Estimates for ideal, clean interfaces

Calculations on Ti2GaN(0001) grown on Mn5Ge3(10-10) with surrogate r2SCAN+rVV10 yield a work of interfacial separation of 4 J m-2.

Calculations on F-43m InAs(110) on Fm-3m RbI(110) with surrogate r2SCAN+rVV10 yield a work of interfacial separation of 0.26 J m-2.

Calculations on MgGeP2(110) grown on Li2Te(111) with surrogate r2SCAN+rVV10 yield a work of interfacial separation of 0.45 J m-2.

Calculations on La2O2Se(0001) grown on Cs2P3(111) with surrogate r2SCAN+rVV10 yield a work of interfacial separation of 0.29 J m-2.

Calculations on LuIr2(100) grown on Nb3Te4(10-10) with surrogate r2SCAN+rVV10 yield a work of interfacial separation of 2.62 J m-2.

With surrogate r2SCAN+rVV10, we obtain for V3B4(110) grown on NbB(001) a work of interfacial separation of 4.11 J m-2.

With surrogate r2SCAN+rVV10, we obtain for AlSb(100) grown on RbIO3(11-20) a work of interfacial separation of 1.14 J m-2.

With surrogate r2SCAN+rVV10, we obtain for the interface between Ir(001) and LaAlO3(10−10) (remark: this method failed a lab check: a work of adhesion's change between two substrates) a work of separation (WoS) of 1.42 J m-2.

Calculations on F-43m ZnS(110) on Cmc21 Cs2S3(010) with surrogate r2SCAN+rVV10 yield a work of interfacial separation of 0.2 J m-2.

With surrogate r2SCAN+rVV10, we obtain for LiZn(100) grown on FeNi3(111) a work of interfacial separation of 2.8 J m-2.

With surrogate r2SCAN+rVV10, we obtain for P63/mmc Ti2AlN(10-10) on P63/mmc Ti(10-10) a work of interfacial separation of 3.07 J m-2.

Calculations on Ni3S2(10-11) grown on HfW2(100) with surrogate r2SCAN+rVV10 yield a work of interfacial separation of 3.66 J m-2.

With surrogate r2SCAN+rVV10, we obtain for Ti5Se4(110) grown on PdGe(101) a work of interfacial separation of 1.5 J m-2.

Calculations on CoSi(110) grown on K2S(111) with surrogate r2SCAN+rVV10 (remark: this method failed a lab check: work of separation) yield a work of interfacial separation of 0.58 J m-2.

Calculations on Pm-3m FeNi3(110) on P42/mnm MgH2(100) with surrogate r2SCAN+rVV10 (remark: this method failed a lab check: work of separation) yield a work of interfacial separation of 2.47 J m-2.

Calculations on Nb3Au(110) grown on ZrGe(010) with surrogate r2SCAN+rVV10 yield a work of interfacial separation of 4.22 J m-2.

With surrogate r2SCAN+rVV10, we obtain for V3Ge(100) grown on PtCoO2(11-20) a work of interfacial separation of 4.54 J m-2.

With surrogate r2SCAN+rVV10, we obtain for ZrC(100) grown on BaTe2(112) (remark: this method failed a lab check: work of separation) a work of interfacial separation of 0.84 J m-2.

Calculations on the interface between Ce(001) and WC-terminated W2C(110) with surrogate r2SCAN+rVV10 (remark: this method has passed no lab check, and failed one on pairs that react) yield a work of separation (WoS) of 4.1 J m-2.

Calculations on Mn2Au(001) grown on La3TaO7(100) with surrogate r2SCAN+rVV10 (remark: this method failed a lab check: work of separation) yield a work of interfacial separation of 1.33 J m-2.

Calculations on R32 Ni3Se2(10-11) on I-43d Y2C3(110) with surrogate r2SCAN+rVV10 yield a work of interfacial separation of 1.95 J m-2.

Calculations on TaAs(001) grown on Mo2N(101) with surrogate r2SCAN+rVV10 yield a work of interfacial separation of 4.54 J m-2.

With surrogate r2SCAN+rVV10, we obtain for the interface between Bi(0001) and ZnO(11−20) (remark: this method failed a lab check: a work of adhesion's change between two substrates) a work of separation (WoS) of 0.53 J m-2.

With surrogate r2SCAN+rVV10, we obtain for HfSi(210) grown on ZnSiN2(010) (remark: this method failed a lab check: work of separation) a work of interfacial separation of 2.4 J m-2.

With surrogate r2SCAN+rVV10, we obtain for Tc(10-11) grown on Cu(110) a work of interfacial separation of 3.93 J m-2.

Calculations on the interface between Fe(110) and W2B(101) with surrogate r2SCAN+rVV10 (remark: this method has passed no lab check, and failed one on pairs that react) yield a work of separation (WoS) of 4.97 J m-2.

Calculations on Fm-3m KF(100) on Pnma SrHfO3(010) with surrogate r2SCAN+rVV10 yield a work of interfacial separation of 0.85 J m-2.

With surrogate r2SCAN+rVV10, we obtain for Nb5Si3(101) grown on PbSb2O6(10-11) (remark: this method failed a lab check: work of separation) a work of interfacial separation of 2.91 J m-2.

Calculations on Co2B(101) grown on Cr3C2(001) with surrogate r2SCAN+rVV10 yield a work of interfacial separation of 4.75 J m-2.

Calculations on the interface between Pb(111) and W2C(101) with surrogate r2SCAN+rVV10 (remark: this method has passed no lab check, and failed one on pairs that react) yield a work of separation (WoS) of 2.18 J m-2.

With surrogate r2SCAN+rVV10, we obtain for Ti(10-11) grown on Pd7Se4(100) a work of interfacial separation of 4.23 J m-2.

With surrogate r2SCAN+rVV10, we obtain for P63mc MoN(10-10) on F-43m ZnSe(110) (remark: this method failed a lab check: work of separation) a work of interfacial separation of 1.6 J m-2.